Approximate values from a learned model for real and hypothetical materials (not simulated directly).

- FeLaNi6Pd2B2 (P6/mmm): ML-DFT (r2SCAN) plasma frequency 3.02 eV
- P2Zn3Ga (P2/m): ML-DFT (r2SCAN) plasma frequency 2.57 eV
- Pd2Au2Zn7 (C2/m): ML-DFT (r2SCAN) plasma frequency 6.35 eV
- Ba4Ga3Ge (Pmm2): ML-DFT (r2SCAN) plasma frequency 1.80 eV
- Y2SiGe2 (C2/m): ML-DFT (r2SCAN) plasma frequency 2.55 eV
- Ti2Al3 (P4/m): ML-DFT (r2SCAN) plasma frequency 3.29 eV
- La4InS3 (Pm-3m): ML-DFT (r2SCAN) plasma frequency 2.99 eV
- Hf4Ir3Cu (Pmm2): ML-DFT (r2SCAN) plasma frequency 3.44 eV
- Nb6NiP5 (Imma): ML-DFT (r2SCAN) plasma frequency 2.53 eV
- BiIr3Zn2 (P4/mmm): ML-DFT (r2SCAN) plasma frequency 5.44 eV
- ZrSc2In3SiPd5 (P321): ML-DFT (r2SCAN) plasma frequency 3.02 eV
- LaAgSbS (R-3m): ML-r²SCAN+rVV10 plasma frequency 3.02 eV
- Hf3FeAl3Ge2 (I4/mmm): ML-DFT (r2SCAN) plasma frequency 2.86 eV
- MnFeGa2 (Pmmm): ML-DFT (r2SCAN) plasma frequency 2.99 eV
- Li4ZnGa2 (R-3m): ML-DFT (r2SCAN) plasma frequency 5.88 eV
- BaSrMg2Bi4 (I4mm): ML-r²SCAN+rVV10 plasma frequency 4.07 eV